Note: every value here is a machine-learned estimate of the named method's result; none was calculated or measured. Some random noise has been added.

The predicted relaxed work of separation (impurity left on the energetically preferred surface) for rhombohedral oxyfluoride-type YOF(0001) coated with Pt(111), with S at a dose of 3.5e14 cm^-2 at the boundary (remark: not checked against measurements), using ML-r2SCAN, is 0.2 J/m².
ML-r2SCAN puts the segregation energy (minimum dopant energy over interface sites minus its energy within the semiconductor) for C on the Si sublattice at the buried interface of Au-covered SiGe(110) (remark: an idealized interface) at -0.2 eV.
Question: For Ni(001) in contact with β-YF3-type YF3(111) across an interface containing Mg at an areal density of 11.8 nm^-2 (remark: not checked against measurements), what is the relaxed work of separation (impurity left on the energetically preferred surface) in ML-r2SCAN? Answer: 0.6 J/m².
The predicted interfacial work of separation (both surfaces relaxed, impurity retained by the one that binds it more strongly) for a film of W(110) on PtSi(111) (MnP structure) with 9.0e14 atoms/cm² of H at the interface (remark: this method has passed no lab check, and failed one on pairs that react), using ML-r2SCAN+rVV10, is about 2.62 J/m².
Modelling one vanadium atom in an interstitial position as a nearest neighbour of Sr on the Si sublattice in Si with ML-HSE06, one finds that the complex binding energy (sum of the two neutral formation energies minus that of the neutral pair) is 2.83 eV.
Entry for an extra Cr atom between lattice sites located at the SiGe(001)/Sb (arsenic type) boundary (remark: an idealized interface): ML-r2SCAN segregation energy (best interface site versus semiconductor bulk, negative values favour pile-up) = -1.09 eV.
Q: What is the ML-HSE06 pair stabilization energy (energy saved by combining two neutral defects into a neutral complex) for As on the O sublattice and an extra Fe atom between lattice sites side by side in SiO2? A: about 4.53 eV.
In ML-HSE06, the neutral binding energy (referenced to the two isolated neutral defects, positive if pairing is favoured) associated with the Y-on-In substitution with an extra O atom between lattice sites as its nearest neighbour in In0.5Ga0.5As, with In and Ga in alternate (001) planes (the real alloy is mostly random) is about 0.9 eV.
The table lists the ML-r2SCAN dopant segregation energy for Sb occupying one Si site at an interface site in the amorphous Nb2O5/Si(001) stack (remark: an idealized interface; a learned potential made the glass) as -0.90 eV.
Method: ML-HSE06; property: trap binding energy (last interstitial only, all species neutral, positive if trapped); structure: the complex formed when an extra Ag atom between lattice sites joins a cluster of two Si substituted next to a vacancy in germanium; value: 3.65 eV.
